trigonal intermetallic V2Co (P-3m1, no. 164), (10-11) facet / ML-r2SCAN+rVV10 / workfunction: 4.0 eV